Estimates from a network trained on simulations for materials that may not exist:

formula & method & remark & Ec(Al0.25Ga0.75As0.125Sb0.875) - Ec(GaAs) [eV] \\
\hline
interface of GaAs with Al0.25Ga0.75As0.125Sb0.875 grown on GaAs(001) & ML-HSE06 with spin–orbit coupling & this method failed a lab check & 0.19 \\